Estimates, from a fitted model

Columns: ML-estimated formation enthalpy [eV per atom]; ML-estimated bulk modulus K [GPa]; ML-estimated room-temperature thermal conductivity [W/(cm K)]; ML-estimated microhardness [GPa]
AuCl5 -0.27 10.9 0.013 0.71
H5C6TeCl 0.07 10.5 0.024 1.50
K3N3W -0.54 38.3 0.023 2.33
InW3 0.19 241 0.24 8.3
CeK2O3 -2.72 65 0.033 3.16
Cu3O18S6Tl2 -1.29 32.6 0.017 3.18
CI3K2 -0.85 12.3 0.0071 0.60
GdNiPd2 -0.66 128 0.28 3.79
Dy0.6Tl0.4I3 -1.13 12.0 0.0040 0.66
InIr2Zr -0.73 217 0.36 7.2
Al7Ni3 -0.46 127 0.53 8.2
EuISe -1.79 29.4 0.013 1.42
Dy4O9Sr3 -3.59 117 0.020 6.7
Ir17Si4 -0.27 321 0.19 9.3
Fe3La3Li2O14Ti2 -2.89 148 0.026 7.2
Ag3SbSe3 -0.18 26.4 0.0026 1.07
EuSn2 -0.66 44.8 0.11 1.51
TbAl3 -0.46 75 0.37 3.09
PdYb3 -0.51 34.4 0.030 0.97
GeHgO3 -1.33 126 0.044 4.76
Br2O6Sr -0.82 31.9 0.016 1.94
NSi -1.19 87 1.0 14.8
SiTl 0.19 43.0 0.17 1.70
Ti3O4 -3.09 208 0.047 11.7